compound	space group	theory	cohesive energy of the solid [eV atom⁻¹]
Ra3P2O8	P4_1, no. 76	ML-r2SCAN	5.66
CdBa2Br6	P2_1/c, no. 14	ML-r²SCAN+rVV10	3.64